Surrogate-model predictions

According to estimated r²SCAN+rVV10, body-centered cubic Na(110) on a hexagonal InN(11-20) substrate (remark: this method failed a lab check: work of separation) has a W_sep of 1.21 J/m^2. At the estimated r²SCAN+rVV10 level, Al(111) on top of La-terminated La2SiO5(010) (remark: this method failed a lab check: a work of adhesion's change between two substrates) shows a W_sep of 1.32 J/m^2. According to estimated r²SCAN+rVV10, face-centered cubic Pt(111) on a hexagonal Mn5Ge3(10-10) substrate has a W_sep of 4.07 J/m^2. According to estimated r²SCAN+rVV10, Fm-3m Pt(111) on Cmc21 Ca3Ti2O7(110) (remark: this method failed a lab check: work of separation) has a W_sep of 1.16 J/m^2. According to estimated r²SCAN+rVV10, hexagonal Nb2AlC(0001) on an orthorhombic GdAlO3(110) substrate (remark: this method failed a lab check: work of separation) has a W_sep of 2.14 J/m^2. According to estimated r²SCAN+rVV10, CrSi2-type TaGe2(10-11) on a tetragonal YB4(100) substrate has a W_sep of 2.32 J/m^2. According to estimated r²SCAN+rVV10, hexagonal NbN(10-10) on a B2 NdCd(111) substrate has a W_sep of 2.14 J/m^2. At the estimated r²SCAN+rVV10 level, Fm-3m Xe(111) on P63/mmc K3P(10-10) shows a W_sep of 0.16 J/m^2. At the estimated r²SCAN+rVV10 level, CoAl(110) on top of MgWO4(010) (remark: this method failed a lab check: a work of adhesion's change between two substrates) shows a W_sep of 0.83 J/m^2. At the estimated r²SCAN+rVV10 level, Fd-3m LaMg2(111) on Pm-3m Ti3InN(111) shows a W_sep of 2.49 J/m^2. At the estimated r²SCAN+rVV10 level, cubic ZrB12(100) on a hexagonal LaCu2(10-11) substrate shows a W_sep of 3.12 J/m^2. According to estimated r²SCAN+rVV10, In(101) on YTaO4(−111) (M′-fergusonite structure) (remark: this method failed a lab check: a work of adhesion's change between two substrates) has a W_sep of 0.46 J/m^2. According to estimated r²SCAN+rVV10, rhombohedral Bi(0001) on a CsCl-type YAg(110) substrate has a W_sep of 1.36 J/m^2. At the estimated r²SCAN+rVV10 level, cubic Nb3Pt(110) on an orthorhombic Ca2SiO4(010) substrate (remark: this method failed a lab check: work of separation) shows a W_sep of 1.63 J/m^2. At the estimated r²SCAN+rVV10 level, Mg(0001) on top of MoSi-terminated Mo3Si(001) (remark: this method has passed no lab check, and failed one on pairs that react) shows a W_sep of 2.2 J/m^2. According to estimated r²SCAN+rVV10, cubic TiCoSb(110) on a cubic ZnTe(100) substrate has a W_sep of 1.53 J/m^2.